# Learned estimates of DFT results for possibly hypothetical materials (not calculations)

ML-r2SCAN+rVV10 run on trigonal TiS2 (0001)/orthorhombic MoO3 (100) interface (remark: this method failed a lab check) finished: work of separation = 0.19 J/m²
ML-r2SCAN+rVV10 run on tetragonal Pd4S (110)/cubic Ge (110) interface, coincidence cell 2 (remark: this method failed a lab check) finished: work of separation = 3.17 J/m²
ML-r2SCAN+rVV10 run on cubic ZrRu (110)/cubic NaBr (100) interface (remark: this method failed a lab check) finished: work of separation = 0.59 J/m²
ML-r2SCAN+rVV10 run on cubic SrTiO3 (110)/trigonal CaMg2Sb2 (0001) interface (remark: this method failed a lab check) finished: work of separation = 0.92 J/m²
ML-r2SCAN+rVV10 run on I-42d AgInS2(110) on Pmc21 InGaN2(010) [wurtzite (10-10)] (remark: this method failed a lab check) finished: work of separation = 1.39 J/m²
ML-r2SCAN+rVV10 run on monoclinic Cu2GeSe3 (010)/tetragonal Ti2N (110) interface (remark: this method failed a lab check) finished: work of separation = 3.44 J/m²
ML-r2SCAN+rVV10 run on hexagonal ZnO (10-10)/cubic CoAl2O4 (111) interface (remark: this method failed a lab check) finished: work of separation = 1.94 J/m²
ML-r2SCAN+rVV10 run on cubic InAs (110)/tetragonal CuInSe2 (101) interface (remark: this method failed a lab check) finished: work of separation = 0.73 J/m²
ML-r2SCAN+rVV10 run on Pm-3m SrTl(111) on P63/mmc Ru(0001) (remark: this method failed a lab check) finished: work of separation = 2.50 J/m²
ML-r2SCAN+rVV10 run on hexagonal ZnO (10-10)/monoclinic Nb2O5 (100) interface (remark: this method failed a lab check) finished: work of separation = 1.41 J/m²
ML-r2SCAN+rVV10 run on rhombohedral BiFeO3 (11-20)/monoclinic TaON (100) interface (remark: this method failed a lab check) finished: work of separation = 2.52 J/m²
ML-r2SCAN+rVV10 run on hexagonal V2AlC (0001)/c-BN (110) interface (remark: this method failed a lab check) finished: work of separation = 3.46 J/m²
ML-r2SCAN+rVV10 run on tetragonal TaP (001)/cubic In2O3 (110) interface, coincidence cell 2 (remark: this method failed a lab check) finished: work of separation = 3.58 J/m²
ML-r2SCAN+rVV10 run on I4/mmm Pa(110) on F-43m CuI(110) (remark: this method failed a lab check) finished: work of separation = 1.40 J/m²
ML-r2SCAN+rVV10 run on I-4 ZnIn2Se4(100) on P63mc AlN(10-10) (remark: this method failed a lab check) finished: work of separation = 0.75 J/m²
ML-r2SCAN+rVV10 run on P-421c Pd4S(001) on C2/m Ga2O3(100) (remark: this method failed a lab check) finished: work of separation = 1.18 J/m²